Q: What does ML-r2SCAN+rVV10 give for hexagonal GaN(11-20) covered by orthorhombic ScAlN2(110) [wurtzite (10-10)] (remark: this method failed a lab check)?
A: The work of separation is 2.4 J/m².